CaNiRhGe2 (No. 119) by ML-r²SCAN → unscreened plasma frequency 4.25 eV